Machine-learning estimates, not calculations

| Crystal | Space group | Case | Functional | Remark | Result |
|---|---|---|---|---|---|
| wurtzite GaN | P63mc | Mn on Ga's site next to P on Ga's site | ML-estimated HSE06 | - | binding energy (positive if they attract) (Fermi level at the conduction band's bottom) 0.79 eV |
| monoclinic Ga2O3 | - | nearest-neighbour configuration of Mg at a site normally held by Ga and Te substituting for O | surrogate HSE06 | - | complex binding energy for total charge +1 1.18 eV |
| polar orthorhombic HfO2 | - | complex of barium replacing a hafnium atom and an Y_Hf substitution | ML-estimated HSE06 | - | binding energy for Ba_Hf(0) + Y_Hf(-1) → Ba_Hf–Y_Hf(-1) 0.15 eV |
| α-quartz SiO2 | - | nearest-neighbour configuration of one Be atom in place of a host Si atom and Na on the Si sublattice | ML-HSE06 | - | defect-pair binding energy for Be_Si(-2) + Na_Si(-2) → Be_Si–Na_Si(-4) -1.44 eV |
| α-Al2O3 | - | oxygen in place of one aluminum atom paired with zinc in place of one aluminum atom | estimated HSE06 | - | binding energy of the +2 complex 1.09 eV |
| C | Fd-3m | Mg in place of one C atom next to a Ni interstitial | estimated HSE06 | - | binding energy for all-neutral constituents 4.33 eV |
| BAs | F-43m | Na_B + V_B complex [+1], zinc-blende | ML-predicted r2SCAN | - | long-range migration barrier 3.65 eV |
| bulk hexagonal BN | - | La-on-B substitution in the first coordination shell of a single Ga atom replacing B | estimated HSE06 | shallow levels aren't counted | transition level above valence band (+1/0) 1.58 eV |
| periclase (MgO) | - | 1NN complex of the La-on-Mg substitution with a single Li interstitial | surrogate HSE06 | - | binding energy, neutral complex from neutral partners 0.15 eV |
| Hf0.5Zr0.5O2 in hafnia's polar orthorhombic form, with Hf and Zr in alternate (001) planes | - | Lu-on-Hf substitution adjacent to an empty O lattice site | estimated HSE06 | - | pair binding energy (Lu_Hf(-1) + v_O(+1) → Lu_Hf–v_O(0)) 0.46 eV |
| 4H-SiC | - | first-neighbour pair formed by an interstitial Mn atom and the H interstitial | ML-predicted HSE06 | shallow levels aren't counted | 0/-1 thermodynamic level (from VBM) 3 eV |
| anatase (TiO2) | - | Na-on-Ti substitution immediately neighbouring Te substituting for O | surrogate HSE06 | - | binding energy associated with Na_Ti(-3) + Te_O(+4) → Na_Ti–Te_O(+1) 2.14 eV |